Estimates, from a fitted model

ML-estimated θ_D [K]:
CaPdSn, 239
Ag4Pd9, 269
Eu2NiOsS6, 261
Eu2Ni2Sn, 208
MnFe, 448
CaAl2C2, 750
Ni4Sb9.49Sn2.51, 238
TaSbRh, 237
BaPd2Sb2, 221
LuSiS, 342
Zr0.85Hf0.15N0.935, 531
GeIr4, 291
HfNbTiVAs, 336
ZrPdTe5, 166
F2, 157
TbRh4B4, 475
Immm Yb2Pd2Ag, 179
Ta3Ir3O11, 411
SmNbAsO, 306
K8CaMnCd2P6, 237
HfSi2Ru2, 355
tellurium(IV) bromide, 113
LaP2Rh2, 356
O1.5TaTe0.5 (P-3m1, no. 164), 241